At the ML-r²SCAN+rVV10 level, amorphous Ga19Ag8Se73 (remark: a learned potential made the glass) shows a dens. of 4.9 g/cm^3.

At the ML-r²SCAN+rVV10 level, a neutral P vacancy in Ca2La4Mg3P12Se29 in C2/c (P-rich) shows a defect formation enthalpy ΔH_f of 1.3 eV.

According to ML-r²SCAN+rVV10 with HSE06 band edges, P4₂/mnm MgF₂(100) on a R3̄m Sr₃V₂O₈(011̄2) substrate has a valence band lineup (MgF₂ measured from Sr₃V₂O₈) of -3.0 eV.

According to ML-r²SCAN+rVV10, a-Ta₂O₅-ZrO₂-Sc₂O₃ (38.7 mol% ZrO₂ and 4.8 mol% Sc₂O₃, balance Ta₂O₅) (remark: a learned potential made the glass) has a dens. of 7.1 g/cm^3.

At the ML-r²SCAN with hybrid band edges level, the Si₃Ge/a-TiSiO₄ interface (remark: a learned potential made the glass; this method failed a lab check) shows a conduction band lineup (TiSiO₄ measured from Si₃Ge) of 1.1 eV.

According to ML-r²SCAN+D3, a-Se₄₉Ge₄₂Sb₉ (remark: a learned potential made the glass) has an estimated band gap excluding tail states of 1.4 eV.

At the ML-r²SCAN level, amorphous Nb₂O₅/Li₂O-doped SiO₂ (14.9 mol% Nb₂O₅ and 4.2 mol% Li₂O) (remark: a learned potential made the glass) shows a DC dielectric constant of 6.4.

At the ML-r²SCAN level, orthorhombic ZrVW in Imma shows an incompressibility of 181 GPa.

At the ML-r²SCAN level, the (10-11) surface of K11Zr24N36 in P-31m shows a work function of 3.2 eV.

At the ML-HSE level, Al on Ti's site in Ti3O3N2 in Cmcm (remark: further charges may be stable) shows an acceptor level (0/−) above E_v of 0.3 eV.

According to ML-r²SCAN, Ru3Mg on amorphous SiO2 (remark: a learned potential made the glass) has a W_sep (unrelaxed) of 1.4 J/m^2.

According to ML-GW (G0W0@HSE06), tetragonal Ag₂AlBS₄ in I4̄ has an estimated energy gap of 3.7 eV.

At the ML-r²SCAN level, tetragonal Co₈Zn in I4/mmm shows an intraband plasma frequency of 6.2 eV.

According to ML-r²SCAN, VPdP in Pnma has an incompressibility of 156 GPa.

At the ML-r²SCAN+rVV10 level, a-Te₅₆Se₂₅Ag₁₀Hf₉ (remark: a learned potential made the glass) shows an E-modulus of 26 GPa.

According to ML-r²SCAN+rVV10 with HSE06 band edges, 1L-α-In₂Se₃ (tetrahedral In down) on a Td-WTe₂ electrode (remark: this method failed a lab check) has an n-type Schottky barrier height of 0.7 eV.

According to ML-r²SCAN+rVV10 with HSE06 band edges, Ag(111)/SnO₂(110) has an n-type Schottky barrier height of -0.3 eV.

At the ML-r²SCAN+rVV10 with HSE06 band edges level, Si on Ge's site in Ge4SeS3 in P-1 (remark: further charges may be stable) shows an acceptor level (0/−) above E_v of 1.3 eV.

At the ML-r²SCAN level, tetragonal Y₂Fe₁₀Co₄B in P4₂/mnm shows an estimated energy gap of 0.0 eV.

According to ML-HSE, hexagonal Rb₃W₂Br₉ (112̄0) in P6₃/mmc (from the bulk band edges) has a valence band maximum below the vacuum level of 5.9 eV.

At the ML-r²SCAN+rVV10 level, triclinic C₆H₅NO₅S in P1̄ shows a hole mass of 8 m₀.

According to an ML model of the study of adsorption in HSE06+D4 (starting from r²SCAN's structures), the (331) face of linnaeite (Co₃S₄) has a H adsorption energy (HSE06+D4) of -0.3 eV.

According to ML-r²SCAN+rVV10, rhombohedral HgCd₄S₅ in R3m has a directionally averaged lattice thermal conductivity κ_l at room temperature for a monoisotopic composition (Peierls–Boltzmann equation, r2SCAN) of 2.1 W/(m K).

According to ML-HSE, orthorhombic Be₅C₂O₆ in C222 has a formation energy from the elements of -2.1 eV per atom.